Calculated results with some random noise added

{"compound": "monoclinic HfO2", "space_group": "P21/c", "system": "Sr on Hf's site next to interstitial F", "method": "approximate HSE06", "remark": "Sr_Hf–F_i(-1) can rearrange into a lower defect; the host may rearrange around Sr_Hf–F_i(-1); Sr_Hf–F_i can rearrange into a lower defect; the host may rearrange around Sr_Hf(0); F_i can rearrange into a lower defect", "E_bind (isolated defects minus complex) for Sr_Hf× + F_i′ ⇌ (Sr_Hf-F_i)′ [eV]": 2.41}
{"compound": "4H-SiC", "space_group": "P63mc", "system": "Sc on Si's site next to Sc on Si's site", "method": "approximate HSE06", "charge-state transition level (-2/-1) referenced to the VBM [eV]": 0.73}
{"compound": "ordered Hf0.5Zr0.5O2", "space_group": "Pc, monoclinic", "system": "Ge_i diffusion, ordered ferroelectric, neutral charge state", "method": "approximate HSE06", "migration energy (E_m) parallel to [0 0 1] [eV]": 0.86}
{"compound": "corundum (Al2O3)", "system": "(Si_Al + Ge_Al) complex", "method": "approximate HSE06", "E_bind (isolated defects minus complex) for neutral defects [eV]": 3.21}
{"compound": "diamond cubic Si", "system": "(P_Si + B_Si) complex", "method": "approximate HSE06", "E_bind (isolated defects minus complex) for B_Si′ + P_Si• ⇌ (B_Si-P_Si)× [eV]": 0.12}
{"compound": "GaInO4Zn", "space_group": "P2/m, monoclinic", "system": "(N_O + N_O) complex, an ordered alloy", "method": "approximate HSE06", "remark": "N_O–N_O(+4) can rearrange into a lower defect; N_O–N_O(+4) may not be converged; N_O(+4) may not be converged", "E_bind (isolated defects minus complex) for N_O× + N_O•••• ⇌ (N_O-N_O)•••• [eV]": 3.1}
{"compound": "wurtzite AlN", "system": "(Si_Al + C_N) complex", "method": "approximate HSE06", "E_bind (isolated defects minus complex) for C_N× + Si_Al• ⇌ (C_N-Si_Al)• [eV]": 0.43}
{"compound": "F3Y", "space_group": "Pnma, orthorhombic", "system": "Cr_i diffusion, orthorhombic, neutral charge state, unpaired electrons: 4", "method": "approximate HSE06", "migration energy (E_m) parallel to [0 1 0] [eV]": 0.26}